{"formula": "Fe(110) on C(111) (diamond structure)", "xc": "ML-r²SCAN+rVV10 with HSE06 band edges", "barrier height Φ_Bn [eV]": 3.90}
{"formula": "amorphous Sb39Ge24Ga13Se24", "xc": "ML-r²SCAN+rVV10", "remark": "a learned potential made the glass", "formation energy per atom [eV/atom]": -0.06}
{"formula": "BaTiSe3", "sg": "P63/mmc", "case": "(10-10) surface", "xc": "ML-r²SCAN+rVV10", "WF [eV]": 4.41}
{"formula": "Br₄CuLiRb₂", "sg": "P1", "xc": "an ML model of an optimally tuned hybrid with spin-orbit coupling", "predicted energy gap [eV]": 5.48}
{"formula": "Mg5Cd9Hg6S20", "sg": "P1", "case": "S vacancy, in the growth that favours it most", "xc": "ML-r²SCAN+rVV10 with HSE06 band edges", "remark": "further charges may be stable", "formation energy for E_F in the middle of the band gap [eV]": 1.55}
{"formula": "In₂STe₂", "sg": "I4₁md", "xc": "ML-HSE06", "predicted energy gap [eV]": 2.16}
{"formula": "Ba₃W/SiO₂", "xc": "ML-r2SCAN", "remark": "a learned potential made the glass", "W_sep (unrelaxed) [J/m^2]": 2.87}
{"formula": "Bi₃PSe₃(101) surface", "sg": "P2₁/m", "xc": "ML-r2SCAN", "E_surf [J/m^2]": 0.18}
{"formula": "Mg₆MnPt₂Sn₆", "sg": "P6₃/mmc", "xc": "ML-r2SCAN", "ΔH_f [eV/atom]": -0.33}
{"formula": "cubic GaAs(100)/cubic C(110) stack", "xc": "ML-r²SCAN+rVV10", "remark": "this method failed a lab check", "ideal work of separation [J/m^2]": 2.87}
{"formula": "Li2PdPtCd", "sg": "R3m", "xc": "ML-r2SCAN", "ΔH_f [eV/atom]": -0.47}
{"formula": "AgBPd₃", "sg": "Pm3̄m", "xc": "ML-r2SCAN", "bare plasma frequency ω_pl [eV]": 3.58}
{"formula": "Al₂CoMgRh", "sg": "P4/mmm", "xc": "ML-r2SCAN", "ΔH_f [eV/atom]": -0.52}
{"formula": "Hf3TeSe2", "sg": "P-62m", "case": "(22-41) surface", "xc": "ML-RPBE", "energy of oxygen adsorption with the revised Perdew–Burke–Ernzerhof (RPBE) functional [eV]": -2.89}
{"formula": "Al₈Ge₃(041) surface", "sg": "Cmmm", "xc": "ML-r2SCAN", "WF [eV]": 4.25}
{"formula": "amorphous As30Mg43Te27", "xc": "ML-r²SCAN+rVV10", "remark": "a learned potential made the glass", "formation energy per atom [eV/atom]": -0.60}
{"formula": "NbTl4MoCl12", "sg": "Pbca", "xc": "ML-r²SCAN+rVV10", "hole eff. mass [mₑ]": 4.2}
{"formula": "Zr₃Ir/CdSe(0001)", "xc": "ML-r2SCAN", "interface energy [J/m^2]": -0.77}
{"formula": "Cs2Ho2Cd2Se3S3", "sg": "C2/m", "xc": "ML-r2SCAN", "direction-averaged phonon thermal conductivity of the isotopically pure crystal at room temperature from the Boltzmann transport equation with r2SCAN [W m⁻¹ K⁻¹]": 1.20}
{"formula": "α-FeSi₂/CdTe(110)", "xc": "ML-r2SCAN", "interface energy [J/m^2]": 1.82}
{"formula": "CaCu₄S₆Si₂Te₂Zn", "sg": "Cm", "case": "at a temperature of 300 K", "xc": "ML-r2SCAN", "isotope-pure lattice thermal conductivity (LTC) [W m⁻¹ K⁻¹]": 1.41}
{"formula": "Al₄Te₃(120) surface", "sg": "Pnnm", "case": "from the bulk band edges", "xc": "ML-HSE06", "ionisation energy [eV]": 4.67}
{"formula": "Re", "sg": "P63/mmc", "case": "dilute Y solute", "xc": "ML-r2SCAN", "dissolution energy from the elemental solute [eV]": 2.71}
{"formula": "amorphous Ge72Ga10Te10S8", "xc": "ML-r²SCAN+rVV10", "remark": "a learned potential made the glass", "mass density (ρ) [g/cm^3]": 5.12}